Crystal; Space group; Theory; E(VB) − E(VB−1) [eV]
KRb2LiZr2S6; I-4; ML-r2SCAN+rVV10; 0.012